These calculated values have been blurred a little, so none is exact.

For the hole Schottky barrier for an Er/AlN(10-10) Schottky junction (remark: this method failed its lab check; 4f levels left out), the approximate r2SCAN with HSE06 band edges value is 2.89 eV.
For the hole Schottky barrier of a Pt3Sn/InP(001) Schottky junction (remark: this method failed its lab check), approximate r2SCAN with HSE06 band edges yields about 1.3 eV.
For a Pd/ZnO(0001) Schottky junction (remark: this method failed its lab check), we find the approximate r2SCAN with HSE06 band edges hole Schottky barrier to be 1.95 eV.
The hole Schottky barrier obtained with approximate r2SCAN+rVV10 with HSE06 band edges for the tetragonal Nb3B2(110)/P-AuBr(001) contact (remark: this method failed a lab check: a barrier's change between two metals on one substrate) is about 0.9 eV.
Estimated hole Schottky barrier for ScGa3 on AlN(000-1) (remark: this method failed its lab check) (approximate r2SCAN with HSE06 band edges): about 2.95 eV.
Approximate r2SCAN+rVV10 with HSE06 band edges | Fm-3m Co(111) on P63/mmc SrAgP(0001) (remark: this method failed a lab check: a barrier's change between two metals on one substrate) | hole Schottky barrier | 0.14 eV
The approximate r2SCAN+rVV10 with HSE06 band edges data give the hole Schottky barrier for Pm-3m Ni3Ge(110) on F-43m ZnSe(110) (remark: this method failed a lab check: a barrier's change between two metals on one substrate) as about 1.01 eV.
When the Ir(111)–1L-GaS interface (remark: this method failed a lab check: a barrier's change between two contacts, against spectra) is treated with approximate r2SCAN+rVV10 with HSE06 band edges, the hole Schottky barrier is about 2.88 eV.
At the approximate r2SCAN with HSE06 band edges level, the hole Schottky barrier for crystalline Sc on amorphous Al2O3 with 4.5 O/nm² between them (remark: a learned potential made the glass; doubtful) is 5.35 eV.
Within approximate r2SCAN with HSE06 band edges, the hole Schottky barrier for a MgEr/GaN(10-10) Schottky junction (remark: this method failed its lab check; 4f levels left out) comes to about 2.1 eV.
Here the hole Schottky barrier for an IrSi/InAs(001) Schottky junction (remark: this method failed a lab check: a barrier's change between two contacts on one III–V crystal; this method failed a lab check: a barrier's change between two nitrides or other such compounds on Si or Ge) is given by approximate r2SCAN with HSE06 band edges as about 0.70 eV.
The approximate r2SCAN with HSE06 band edges data give the hole Schottky barrier for a Ni3Sn4/SiGe(001) Schottky junction (remark: this method failed its lab check) as -0.22 eV.
